Crystal, Symmetry, Functional, Remark, Result
Ca2Al5F19, P-1, ML-r2SCAN, without LO-TO splitting, highest zone-center phonon 729 cm-1
film of HfRh₃ on AlGaN₂(0001̄), -, ML-r2SCAN with HSE06 band edges, this method failed a lab check, electron barrier 2.02 eV
film of Ag(001) on KBr(001) (rock salt type), -, ML-r2SCAN+rVV10 with HSE06 band edges, -, electron barrier 2.16 eV
SB₂O₄, No. 122, ML-r2SCAN, -, estimated band gap 3.45 eV